Approximate values from a learned model for known or invented materials:

According to ML-r²SCAN+rVV10, amorphous In₀.₂₁Ge₀.₂₈Te₀.₅₁ (remark: a learned potential made the glass) has an E-modulus of 29.7 GPa.

According to ML-r²SCAN+rVV10, amorphous titanium yttrium oxynitride (Y/(Ti+Y) = 0.11, N/(N+O) = 0.06) (remark: a learned potential made the glass) has an E-modulus of 130 GPa.

According to ML-r²SCAN+rVV10, amorphous Ta₀.₅₉Hf₀.₁₉Si₀.₁₅Zr₀.₀₇O₂.₂₉ (remark: a learned potential made the glass) has an E-modulus of 95 GPa.

At the ML-r²SCAN+rVV10 level, amorphous silicon-nitrogen-hydrogen (39 at.% Si, 43 at.% N and 18 at.% H, ρ = 2.802 g/cm³) (remark: a learned potential made the glass) shows an E-modulus of 210 GPa.

At the ML-r²SCAN+rVV10 level, amorphous Hf83N17 oxide (remark: a learned potential made the glass) shows an E-modulus of 143 GPa.

At the ML-r²SCAN+rVV10 level, amorphous Ta₀.₄₁B₀.₅₉ (ρ = 1.506 g/cm³) (remark: a learned potential made the glass) shows an E-modulus of 189 GPa.

According to ML-r²SCAN+rVV10, amorphous aluminum lanthanum oxynitride (La/(Al+La) = 0.24, N/(N+O) = 0.3) (remark: a learned potential made the glass) has an E-modulus of 131 GPa.

At the ML-r²SCAN+rVV10 level, amorphous Ge₀.₃₄Te₀.₃₃Se₀.₃₃ (remark: a learned potential made the glass) shows an E-modulus of 19.7 GPa.

At the ML-r²SCAN+rVV10 level, amorphous Ge₀.₃₆P₀.₁₄Te₀.₃Se₀.₂ (remark: a learned potential made the glass) shows an E-modulus of 26.2 GPa.

At the ML-r²SCAN+rVV10 level, amorphous Y₀.₀₉B₀.₉₁ (ρ = 1.759 g/cm³) (remark: a learned potential made the glass) shows an E-modulus of 154 GPa.

According to ML-r²SCAN+rVV10, amorphous Ge₀.₉₅Ti₀.₀₅Ox (remark: a learned potential made the glass) has an E-modulus of 43.4 GPa.

At the ML-r²SCAN+rVV10 level, amorphous P78Si13Zn9 oxide (remark: a learned potential made the glass) shows an E-modulus of 53 GPa.